Estimates from a network trained on simulations for real and hypothetical materials (not calculations).

We ran ML-r2SCAN on Tl3SiSbO9 (space group Fddd) and found that its effective hole mass along the crystallographic c axis is 3.6 m_0.

When Li2PtCl4 (space group P4/mmm) is calculated with ML-r2SCAN+rVV10, the conduction-band effective mass parallel to the ab plane is 0.73 m_0.

We ran ML-r2SCAN on CaIn5V2 (space group Immm) and found that its average speed of sound is 2.54 km/s.

When RbBaAmCrO6 (space group P-1) is calculated with ML-r2SCAN, the splitting between the top valence band and the next same-spin band is 0.020 eV.